According to ML-DFT-HSE06, Ba4ScFeNi2P2O6 (Pm) has a predicted bandgap energy of 0.2 eV. According to ML-DFT-HSE06, a neutral missing oxygen atom in Sr2InRuO6 (No. 12) (μ_O at the O-rich limit) has a defect formation enthalpy ΔH_f of 3.8 eV. According to ML-r2SCAN+rVV10 with HSE06 band edges, a cubic NbN(100) contact to orthorhombic HfGeTe4(010) (remark: this method failed a lab check) has a Schottky barrier height for electrons of 0.3 eV. At the ML-DFT-r2SCAN level, LaHg3 (No. 194) shows a room-temperature resistivity of 50 μΩ·cm. According to ML-DFT-r2SCAN, a dilute Sb solute in Ga (Pm-3n) has a solution energy relative to the elemental solute of 0.7 eV. According to ML-r2SCAN+rVV10, NaSr2BiTe (P4/nmm) has a compression modulus of 30 GPa. At the ML-r2SCAN+rVV10 level, the B-terminated ReB2(0001)–Y(0001) interface (remark: this method failed a lab check) shows a work of separation (WoS) of 4.0 J m⁻². According to ML-r2SCAN+rVV10, the corundum-structured In2O3(01−12)–Zn(0001) interface (remark: this method failed a lab check) has a work of separation (WoS) of 1.2 J m⁻². At the ML-DFT-r2SCAN level, RuNiF6 (No. 148) (evaluated at temperature T = 300 K) shows a lattice thermal conductivity κ_l in the absence of isotopic disorder of 9 W/(m·K). According to ML-r2SCAN+rVV10, bilayer LaBr2 (remark: this method failed a lab check) has an interlayer separation energy of 0.20 J m⁻². According to ML-HSE06 on a learned potential's paths, migration of the selenium vacancy in MgCdSe2 (No. 31) (ion charge: -2, path: the easiest) has a barrier height for migration of 1.1 eV. According to ML-DFT-r2SCAN, La25Cu5Ir6Rh4 (No. 164) has a bare plasma frequency ω_pl of 2.0 eV. According to ML-DFT-r2SCAN, CuHgPu2O8 (No. 6) has a compression modulus of 70 GPa. According to ML-DFT-r2SCAN, the Yb/O-terminated diamond(110) interface has an interface energy per unit area of -3.6 J m⁻². According to ML-r2SCAN+rVV10, AlH5C6OCl2 (No. 2) has an E_form of -0.5 eV per atom. At the ML-r2SCAN+rVV10 level, orthorhombic ZrSi2(021)/tetragonal Cu2HgSiTe4(001) (remark: this method failed a lab check) shows a work of interfacial separation of 0.9 J m⁻². At the ML-DFT-r2SCAN level, Mn3Ni12Pd10Pt12 (C2/m) shows a bare plasma frequency ω_pl of 4.0 eV. At the ML-r2SCAN+rVV10 level, two-layer CrS2F2 (remark: this method failed a lab check) shows an interlayer separation energy of 0.28 J m⁻². At the ML-DFT-r2SCAN level, TaCuCrAu (Pmmm) shows a bare plasma frequency ω_pl of 3.9 eV. At the ML-r2SCAN+rVV10 with HSE06 band edges level, Pd(001) on CaTiO3(100) (orthorhombic perovskite structure) shows a Schottky barrier height for electrons of 0.6 eV. According to ML-HSE06 + SOC, GaSb/InxAl1−xSb (x = 0.0625) grown on InAs(001) (remark: this method failed a lab check) has a valence band discontinuity ΔE_v (positive if higher in GaSb) of 0.4 eV. At the ML-DFT-r2SCAN level, Zn2Ag2TeSF2 (P4mm) (remark: without LO-TO splitting) shows a highest Γ-point phonon frequency of 352 cm^-1. At the ML-r2SCAN+D4 level, GaInSe3 (P-3m1) shows an elastic shear modulus of 16 GPa. At the ML-r2SCAN+rVV10 level, C16H16O2S (No. 2) shows a m_h* of 9 m0. According to ML-r2SCAN+rVV10 with HSE06 band edges, an antimony antisite on the indium site in AlIn7Ga2Sb10 (No. 44) (remark: further charges may be stable) has an E(+1/0) - E_VBM of 0.6 eV. According to ML-r2SCAN+rVV10, a Mg3Au2Bi2(131) slab (No. 65) has an E_surf of 0.7 J m⁻². At the ML-r2SCAN+rVV10 with HSE06 band edges level, tetragonal HfO2(001) with a tetragonal Ga2AsP(100) [zincblende (110)] overlayer shows a valence band discontinuity ΔE_v (positive if higher in Ga2AsP) of 4.0 eV. According to ML-DFT-r2SCAN, Ni4P3 (No. 15) has an E_form of -0.4 eV per atom. According to ML-r2SCAN with HSE06 band edges, the W/AlGaN2(0001) interface (remark: this method failed a lab check) has a Schottky barrier height for electrons of 1.6 eV. According to ML-DFT-r2SCAN, zirconium oxide sulfide (No. 198) has a clamped-ion permittivity ε_∞ computed with the r2SCAN functional of 7.0. According to an ML model of the study of a defect (r2SCAN, against HSE06's band edges, with one trapped carrier's self-interaction removed), hydrogen in an interstitial position in Ti3SnO8 (No. 3) (remark: further charges may be stable) has a defect formation energy at mid-gap under the most favorable growth conditions of -0.6 eV. At the ML-DFT-r2SCAN level, the interchange of one Li atom and one Re atom in LiReC (No. 216) (charge: 0) shows a formation energy of a pair of neighbouring anti-site defects of 2.2 eV.